These calculated values have been blurred a little, so none is exact

Crystal, Symmetry, System, Method, Remark, Result
wurtzite GaN, P63mc, O on N's site next to interstitial N, approximate DFT-HSE06, -, Eb for (O_N–N_i)^{0} from O_N^{+} + N_i^{-} (positive if bound) 1.5 eV
monoclinic zirconium oxide, "P2_1/c, No. 14", substitutional Si impurity at the Zr site neighboring a substitutional Ca impurity at the Zr site (Si_Zr–Ca_Zr), approximate DFT-HSE06, some electrons of Ca_Zr–Si_Zr(-3) may be the host's own, Eb for (Ca_Zr–Si_Zr)^{3-} from Ca_Zr^{2-} + Si_Zr^{-} (positive if bound) 0.23 eV